Q: What does ML-r²SCAN give for the niobium/InGaAs2(110) interface?
A: The interface energy is 0.1 J/m².

Q: What does ML-r2SCAN with hybrid band edges give for the gallium nitride/a-Pr0.9Tm0.1O1.5 interface (remark: a learned potential made the glass; this method failed a lab check; 4f levels left out)?
A: The electron barrier is 1.4 eV.